Learned estimates of DFT results for materials that may not exist:

* Ni(001) on LiYF4(112) (scheelite structure): ML-r2SCAN+rVV10 with HSE06 band edges electron barrier 4.06 eV
* Pt₃Sn(111)/YAlO₃(100) interface: ML-r2SCAN+rVV10 with HSE06 band edges electron barrier 3.87 eV
* Ru(0001)/YAlO₃(001) interface: ML-r2SCAN+rVV10 with HSE06 band edges electron barrier 3.54 eV
* Tl(0001) on GeO2(101) (rutile structure): ML-r2SCAN+rVV10 with HSE06 band edges electron barrier 0.52 eV
* Hf(0001)/brookite-type TiO₂(001) interface: ML-r2SCAN+rVV10 with HSE06 band edges electron barrier 0.24 eV
* RuAl(110)/ZnF₂(110) interface: ML-r2SCAN+rVV10 with HSE06 band edges electron barrier 1.46 eV
* Cd(0001)/Sc₂Si₂O₇(110) interface: ML-r2SCAN+rVV10 with HSE06 band edges electron barrier 1.62 eV
* NiAl(110)/LiTaO₃(101̄0) interface: ML-r2SCAN+rVV10 with HSE06 band edges electron barrier 1.10 eV